Calculated results with some random noise added

Compound  Space group  System  Method  Result
polar orthorhombic HfO2  Pca21  Zr occupying one Hf site and the O_i defect on neighbouring sites  approximate HSE06  fixed-charge binding energy (q = -2) 0.33 eV
monoclinic ZrO2  -  La_Zr-N_O pair  approximate HSE06  energy lowering upon pairing, La_Zr(-1) + N_O(-1) → La_Zr–N_O(-2) -0.66 eV
wurtzite GaN  -  C on Ga's site next to Sc on Ga's site  approximate HSE06  binding energy (positive if they attract) (C_Ga(+1) + Sc_Ga(0) → C_Ga–Sc_Ga(+1)) 0.85 eV